Machine-learning estimates for possibly hypothetical materials (not first-principles results):

ML-r2SCAN gives HfMnSi2 (P42) an estimated E_gap of 0.00 eV.

ML-r2SCAN gives LaSc₂In₉ (P6₃/mmc, #194) an estimated E_gap of 0.00 eV.

ML-r2SCAN+U predicts that SnNb₂O₇ (C2/m, #12) has an estimated E_gap of 2.85 eV.

ML-r2SCAN predicts that La₂CdGe₃ (Pnma, #62) has an estimated E_gap of 0.00 eV.

ML-r2SCAN gives V₁₀CrFeRu₃W (Pmm2, #25) an estimated E_gap of 0.00 eV.

ML-r2SCAN predicts that Ca₃V₂H₄Si₂Te₈ (P4̄2m, #111) has an estimated E_gap of 0.33 eV.

ML-r2SCAN+rVV10 gives Li₂BiSbSeS₃ (R3m, #160) an estimated E_gap of 1.22 eV.

ML-r2SCAN gives CuCo₂In₆Se₁₂ (Cm, #8) an estimated E_gap of 0.15 eV.

ML-r2SCAN+U predicts that ZrMn2Nb4Ag2O15 (P-1) has an estimated E_gap of 2.21 eV.

ML-r2SCAN predicts that Ce₂Pr₂Zn₃Si₅ (P6̄m2, #187) (remark: 4f levels left out) has an estimated E_gap of 0.00 eV.

ML-r2SCAN predicts that Hf₃Mn₂Co (Pmmm, #47) has an estimated E_gap of 0.00 eV.

ML-r2SCAN+rVV10 gives Y2NiSnSe6 (C2/m) an estimated E_gap of 0.32 eV.